Rough figures, taken from calculations and perturbed at random

According to approximate HSE06, N on O's site next to Si on Hf's site in HfO2 (space group Pca21) (remark: N_O–Si_Hf(+4) has rearranged away from the named sites) has a pairing energy (energy released on pairing) for N_O (q = +3) + Si_Hf (q = +1) -> (N_O-Si_Hf) (q = +4) of 2.69 eV.
According to approximate HSE06, N on O's site next to Sn on Si's site in alpha-quartz SiO2 (space group P3221) has a pairing energy (energy released on pairing) for N_O (q = 0) + Sn_Si (q = 0) -> (N_O-Sn_Si) (q = 0) of 0.12 eV.
At the approximate HSE06 level, N on O's site in θ-Al2O3 (space group C2/m) shows a trap level E_t − E_v (-/0) of 2.46 eV.
At the approximate HSE06 level, the calcium-sulfur pair (CaAl–SN) in w-AlN shows a pairing energy (energy released on pairing) for Ca_Al (q = 0) + S_N (q = +1) -> (Ca_Al-S_N) (q = +1) of 0.18 eV.
According to approximate HSE06, the magnesium-nitrogen pair (MgSi–NC) in 4H-SiC has a pairing energy (energy released on pairing) for Mg_Si (q = 0) + N_C (q = +1) -> (Mg_Si-N_C) (q = +1) of 1.26 eV.
According to approximate HSE06, a boron vacancy (VB) in zinc blende BN (remark: v_B(-3) may not be converged) has a trap level E_t − E_v (3-/2-) of 3.38 eV.
At the approximate HSE06 level, aluminum on the germanium site (AlGe) in tetragonal GeO₂ shows a trap level E_t − E_v (-/0) of 0.41 eV.
At the approximate HSE06 level, the carbon-fluorine pair (CO–FO) in monoclinic ZrO₂ (space group P2₁/c, #14) (remark: the host may rearrange around C_O(+4)) shows a pairing energy (energy released on pairing) for C_O (q = +4) + F_O (q = +1) -> (C_O-F_O) (q = +5) of -0.6 eV.